Neural-network predictions for possibly hypothetical materials (not calculations).

Task: estimate the ML-r2SCAN+rVV10 result for Sr3Ca3Sb2AsP [P2_1/c].
Answer: hole effective mass 1.13 m₀

Task: estimate the ML-r2SCAN+U result for MgCrO(BO3) [Pnma].
Answer: shear modulus 96 GPa

Task: estimate the ML-r2SCAN meta-GGA result for a single Ga ↔ Si site swap in Ca3Ga3SbSi2O14 [P321] (charge: 0).
Answer: ΔE for site exchange of a nearby atom pair 1.04 eV

Q: What does ML-r2SCAN meta-GGA give for the (112) surface plane of Au2Pd2In [P4_2/mnm]?
A: The E_surf is 1.10 J/m².

Task: estimate the ML-RPBE result for the (010) surface plane of Y2SeAs [Cmcm].
Answer: energy of hydrogen adsorption with the revised Perdew–Burke–Ernzerhof (RPBE) functional 0.31 eV

Task: estimate the ML-r2SCAN with HSE06 band edges result for a V contact on AlGaN2(10-10) (remark: this method failed a lab check).
Answer: φ_Bn 1.44 eV

Q: What does ML-r2SCAN+rVV10 give for the SnSe monolayer/Cd(10-10) interface?
A: The ideal work of separation (unrelaxed) is 0.56 J/m².

Q: What does ML-r2SCAN+U give for BaCo2O4 [P2_1/m] (remark: without LO-TO splitting)?
A: The maximum zone-center phonon frequency (no LO-TO splitting) is 638 cm^-1.

Task: estimate the ML-r2SCAN meta-GGA result for a Sc3Si5 contact on diamond(111).
Answer: areal energy density of the interface 2.68 J/m²

Task: estimate the ML-r2SCAN+D3 result for amorphous Ge7Ga5Te88 (remark: a learned potential made the glass).
Answer: predicted band gap E_g excluding band-tail states 0.88 eV

Task: estimate the ML-r2SCAN+rVV10 result for SrF2(110) covered by CoAl(110) (remark: this method failed a lab check).
Answer: ideal work of separation (W_sep) 0.55 J/m²

Q: What does ML-r2SCAN meta-GGA give for a single La ↔ V site swap in LaV3O9 [P2_1/m] (charge: 0)?
A: The ΔE for site exchange of a nearby atom pair is 3.80 eV.

Q: What does ML-r2SCAN+rVV10 with HSE06 band edges give for a film of MgCu2(110) on As2O5(100) (remark: this method failed a lab check)?
A: The φ_Bn is -0.07 eV.

Task: estimate the ML-r2SCAN meta-GGA result for Ni2In3 on GaAs(001).
Answer: areal energy density of the interface 0.91 J/m²

Task: estimate the ML-r2SCAN meta-GGA result for amorphous Mg38Si30Y24Th8 oxynitride with 39% N (remark: a learned potential made the glass).
Answer: E_form -2.40 eV atom⁻¹

Q: What does ML-r2SCAN+rVV10 with HSE06 band edges give for the ZrS2 monolayer/CoSi2(110) interface (remark: this method failed a lab check)?
A: The φ_Bn is 0.43 eV.

Task: estimate the ML-r2SCAN+rVV10 with HSE06 band edges result for Pm-3m Ba3SnO(100) on P-4m2 Ga2AsP(100) [zincblende (110)] (remark: this method failed a lab check).
Answer: φ_Bn 1.09 eV

Task: estimate the ML-r2SCAN+rVV10 result for amorphous Te-Sb-Se (22 at.% Sb and 11 at.% Se, balance Te) (remark: a learned potential made the glass).
Answer: E_form 0.03 eV atom⁻¹

Q: What does ML-r2SCAN+rVV10 give for double-layer YSe3 (remark: this method failed a lab check)?
A: The work of adhesion (W_ad) is 0.372 J/m².

Task: estimate the ML-r2SCAN meta-GGA result for KSrTiTaO6 [F-43m].
Answer: electronic contribution to the dielectric constant from r2SCAN 5.29

Q: What does ML-HSE06 hybrid DFT give for S on F's site in C15H13F [Cc] (remark: further charges may be stable)?
A: The (0/+1) level relative to the valence band maximum is 0.18 eV.

Task: estimate the ML model of a dielectric-dependent hybrid + SOC result for a NaTaO3/SrSnO3 heterostructure, (001) orientation, at the in-plane lattice constant of PbTiO3 (remark: this method failed a lab check).
Answer: valence band offset (NaTaO3 relative to SrSnO3) 0.42 eV

Task: estimate the ML-r2SCAN+rVV10 with HSE06 band edges result for Ag on the La site (Ag_La) in LaAgTe2 [P-42_1m] (remark: further charges may be stable).
Answer: acceptor ionization energy (-1/0) 0.10 eV

Q: What does an ML model of the study of a defect (r2SCAN, against HSE06's band edges) give for Tb at the Ba position (Tb_Ba) in Ba2PdO3 [Immm] (remark: further charges may be stable)?
A: The defect formation energy (DFE) with E_F at the center of the band gap, under defect-favoring growth conditions is 1.08 eV.